{"compound": "rhombohedral IrSrBaGe", "space_group": "R3m, no. 160", "system": "(Sr_Ir + Ir_Sr) defect complex, charge: 0", "method": "ML-DFT-r2SCAN", "formation energy of a close antisite pair [eV]": 3.11}
{"compound": "CaSc8In4Bi8Sb2", "space_group": "P21/c", "system": "(111) surface", "method": "an ML model of the study of adsorption in HSE06+D4 (starting from r2SCAN's structures)", "N* adsorption energy ΔE_ads (hybrid DFT, HSE06+D4) [eV]": -0.74}
{"compound": "La5As2O12", "space_group": "C2", "method": "ML-PBEsol+U", "static dielectric constant": 19.8}
{"compound": "GaAs/In0.1875Al0.8125As0.8125P0.1875 interface grown on In0.5Al0.5As(001)", "method": "ML-HSE06 + SOC", "remark": "this method failed a lab check", "band offset CBM(In0.1875Al0.8125As0.8125P0.1875) − CBM(GaAs) [eV]": 0.42}
{"compound": "triclinic C21H14FIO2S", "space_group": "P-1, no. 2", "method": "ML-r2SCAN+rVV10", "conduction-band effective mass [m_0]": 7.1}
{"compound": "amorphous gallium-germanium-silicon-sulfur (12 at.% Ga, 16 at.% Ge, 14 at.% Si and 58 at.% S)", "method": "ML-r2SCAN+D3", "remark": "a learned potential made the glass", "estimated electronic gap not counting tail states [eV]": 2.22}
{"compound": "tetragonal Co2P (112)", "space_group": "P4/nmm, no. 129", "method": "an ML model of the study of adsorption in HSE06+D4 (starting from r2SCAN's structures)", "HSE06-D4 adsorption energy of CO [eV]": -2.42}
{"compound": "AgCdInSe3", "space_group": "Cm", "system": "Sn on In's site", "method": "ML-DFT-HSE06", "remark": "further charges may be stable", "(+1/0) defect level above the top of the valence band [eV]": 0.73}
{"compound": "Si0.46875Ge0.4375Sn0.09375/Ge interface grown on Al0.6875Ga0.3125P(001)", "method": "ML-HSE06 + SOC", "remark": "this method failed a lab check", "band offset VBM(Si0.46875Ge0.4375Sn0.09375) − VBM(Ge) [eV]": -0.28}
{"compound": "CaCN2(01-12) (R-3m) with a CdGeAs2(100) (I-42d) overlayer", "method": "ML-r2SCAN+rVV10", "remark": "this method failed a lab check", "work of separation per unit area [J m⁻²]": 0.48}
{"compound": "amorphous Hf-Ta-Ti-Mg-O (cation ratio Hf:Ta:Ti:Mg = 74:12:9:5)", "method": "ML-r2SCAN+rVV10", "remark": "a learned potential made the glass", "Young's modulus [GPa]": 141}
{"compound": "Ba5(BO3)3F", "space_group": "Cm", "system": "Ba migration by the vacancy mechanism, charge: 2, path: the easiest", "method": "ML-r2SCAN on a learned potential's paths", "diffusion energy barrier [eV]": 0.97}
{"compound": "Ge(100)–ScZn interface", "method": "ML-r2SCAN with HSE06 band edges", "remark": "this method failed a lab check", "n-type Schottky barrier height [eV]": 0.28}
{"compound": "tetragonal Ga10Ge2O19", "space_group": "P-42m, no. 111", "method": "ML-DFT-r2SCAN", "effective mass of a hole (m*_h) [m_0]": 6.9}
{"compound": "Pm-3m TmMg(110) on F-43m LiAlSi(110)", "method": "ML-r2SCAN+rVV10 with HSE06 band edges", "remark": "this method failed a lab check; 4f levels left out", "n-type Schottky barrier height [eV]": 0.06}
{"compound": "Ti3Y deposited on a-ZrO2", "method": "ML-DFT-r2SCAN", "remark": "a learned potential made the glass; this method failed a lab check", "effective work function [eV]": 3.60}